Estimated by a model fitted to DFT

Within estimated HSE06, the Be_{i}-La_{Ga} associate in alpha-GaN (remark: shallow levels aren't counted) is found to have a transition level below conduction band (+2/+1) of 0.02 eV. Within ML-estimated HSE06, the Mn_{i}-Cr_{i} associate in zinc-blende GaSb (F-43m) is found to have a binding energy (positive if they attract) (Cr_i(+1) + Mn_i(+1) → Cr_i–Mn_i(+2)) of 0.33 eV.